Surrogate-model predictions

We ran ML-r2SCAN+rVV10 on hexagonal AuSn(10-11)/WC-type MoP(10-10) and found that its W_sep is 1.8 J/m^2. When orthorhombic ZnSb(010)/rock-salt NiO(100) is calculated with ML-r2SCAN+rVV10, the W_sep is 0.7 J/m^2.